Surrogate-model predictions

[estimated r2SCAN+rVV10] Imma BaAg2(011) on I4/mmm TiAl3(101): ideal work of separation (W_sep) = 1.79 J m-2
[estimated r2SCAN+rVV10] Pd(001)/Sn-terminated SrSnO3(010) (orthorhombic perovskite type) interface (remark: this method failed a lab check: a work of adhesion's change between two substrates): separation work = 1.87 J m-2
[estimated r2SCAN+rVV10] HfSi(210) [Pnma] covered by Zr(10-10) [P63/mmc]: ideal work of separation (W_sep) = 3.57 J m-2
[estimated r2SCAN+rVV10] AlTi4N3(0001) [P63/mmc] covered by CuAl2(101) [I4/mcm]: ideal work of separation (W_sep) = 3.92 J m-2
[estimated r2SCAN+rVV10] TiIr3(110) [Pm-3m] covered by NiSb(0001) [P63/mmc]: ideal work of separation (W_sep) = 4.25 J m-2
[estimated r2SCAN+rVV10] Fm-3m Pb(111) on Pm-3n Mo3Ga(111): ideal work of separation (W_sep) = 2.67 J m-2
[estimated r2SCAN+rVV10] Cr(110)/MoB(112) (α-MoB type) interface (remark: this method has passed no lab check, and failed one on pairs that react): separation work = 4.36 J m-2
[estimated r2SCAN+rVV10] TiC(100) [Fm-3m] covered by ZrAl3(001) [I4/mmm]: ideal work of separation (W_sep) = 2.24 J m-2
[estimated r2SCAN+rVV10] Hf2N2S(0001) [P-3m1] covered by NiSi(111) [Pnma] (remark: this method failed a lab check: work of separation): ideal work of separation (W_sep) = 1.98 J m-2
[estimated r2SCAN+rVV10] AlInP2(112) [P-4m2] [zincblende (110)] covered by WSe2(0001) [P63/mmc]: ideal work of separation (W_sep) = 0.27 J m-2
[estimated r2SCAN+rVV10] SrHfO3(010) [Pnma] covered by BaTe3(001) [P-421m]: ideal work of separation (W_sep) = 0.41 J m-2
[estimated r2SCAN+rVV10] HfO2(001) [P42/nmc] covered by Nb3Au(110) [Pm-3n] (remark: this method failed a lab check: work of separation): ideal work of separation (W_sep) = 2.69 J m-2
[estimated r2SCAN+rVV10] Os(0001) on C(111) (diamond structure) (remark: this method failed its lab check): separation work = 2.68 J m-2
[estimated r2SCAN+rVV10] Os(0001)/BaO-terminated BaSnO3(001) (cubic perovskite type) interface (remark: this method failed a lab check: a work of adhesion's change between two substrates): separation work = 0.76 J m-2
[estimated r2SCAN+rVV10] I4/mcm Hf2Ge(101) on C2/m Nb2Se(001): ideal work of separation (W_sep) = 1.77 J m-2
[estimated r2SCAN+rVV10] Ca2PI(0001) [R-3m] covered by YOF(0001) [R-3m]: ideal work of separation (W_sep) = 0.11 J m-2